Surrogate-model predictions

estimated HSE06 predicts that a carbon–nickel defect pair ($\mathrm{C_{i}}$–$\mathrm{Ni_{i}}$) in diamond cubic Si (Fd$\bar{3}$m) (remark: shallow levels aren't counted) has a transition level below conduction band (+1/0) of 0.96 eV.
estimated HSE06 gives Ca on Zn's site next to interstitial N in InGaZnO4 (P2/m) (an ordered alloy) (remark: shallow levels aren't counted) a transition level below conduction band (0/-1) of 0.77 eV.
ML-estimated HSE06 predicts that a carbon–fluorine defect pair ($\mathrm{C_{i}}$–$\mathrm{F_{i}}$) in fluorite CaF$_2$ (remark: shallow levels aren't counted) has a transition level below conduction band (-1/-2) of 2.56 eV.
ML-predicted HSE06 predicts that a sulfur–chlorine defect pair ($\mathrm{S_{O}}$–$\mathrm{Cl_{i}}$) in alpha-quartz GeO$_2$ (P3$_1$21) (remark: shallow levels aren't counted) has a transition level below conduction band (+3/+1) of 4.65 eV.